ML-r2SCAN+rVV10 predicts that amorphous Hf-B-Ta-O (cation ratio Hf:B:Ta = 75:18:7) (remark: a learned potential made the glass) has a formation energy relative to the pure elements of -3.5 eV per atom. ML-r2SCAN+rVV10 gives amorphous Si-Ga-In-Sn-O (cation ratio Si:Ga:In:Sn = 32:28:26:14) (remark: a learned potential made the glass) a formation energy relative to the pure elements of -2.2 eV per atom.